Q: What does ML-r2SCAN+rVV10 give for Au(001) bonded to scheelite-structured BaWO₄(101) (remark: this method failed a lab check)?
A: The work of separation is 0.48 J/m².

Task: estimate the ML-HSE06+SOC result for the In₀.₈₇₅Ga₀.₁₂₅As₀.₅₆₂₅Sb₀.₄₃₇₅/Al₀.₃₇₅Ga₀.₆₂₅As₀.₁₈₇₅Sb₀.₈₁₂₅ interface, (001) orientation, at the in-plane lattice constant of AlAs₀.₆₂₅Sb₀.₃₇₅ (remark: this method failed a lab check).
Answer: electron barrier from the first layer into the second 0.84 eV